Estimates, from a fitted model

# ML-estimated band gap [eV]; ML-estimated formation enthalpy [eV/atom]; ML-estimated bulk modulus K [gigapascals]; ML-estimated volume per atom [Å³]
Sn6GeS8 (P63mc): 1.55 -0.44 25 25.7
Al2P4Sr3: 1.98 -1.15 56 24.9
LaO4RbSi: 6.75 -3.29 76 15.33
Al0.06In0.94GaCuSe3.5: 1.45 -0.62 47 24.3
DyPSe4: 1.90 -0.98 36 26.3
Bi0.8Ge0.2MgO5As (P-1): 3.75 -1.92 78 12.97
Li0.72Cu1.28ZnSnS4: 1.75 -0.75 63 20.3
In0.96Al0.04GaAgS3.5: 2.49 -0.69 47 23.1
Ba3As2Se7: 1.60 -1.28 29 30.3
cubic LiH0.8F0.2 (Fm-3m, cubic): 6.10 -0.98 38 8.47
GaSr2Te5Y: 1.16 -1.42 34 32.8
In0.88Al0.12O2: 3.35 -1.71 180 11.92
HgInLa3O7: 3.37 -2.85 120 16.01
As1.8Yb0.2O5: 4.06 -1.60 65 13.09
Ge2Te2P2Se3 (R-3m): 0.99 -0.18 39 24.5
Lu0.53Er0.47VO4: 3.64 -3.15 140 13.03